| compound | method | remark | result |
|---|---|---|---|
| amorphous Si48B24Ge20Zr8 oxide | ML-r2SCAN+rVV10 | a learned potential made the glass | formation energy -2.7 eV atom⁻¹ |
| Fd-3m Lu2Ti2O7(110) on F-43m BAs(110) | ML-r2SCAN+rVV10 with HSE06 band edges | - | Ev(Lu2Ti2O7) - Ev(BAs) -3.4 eV |